# Learned estimates of DFT results for materials that may not exist (not calculations)

crystal & symmetry & system & theory & ionisation energy [eV] \\
\hline
NaSc2PaO6 & P21/c & (011) surface & ML-r2SCAN meta-GGA & 5.34 \\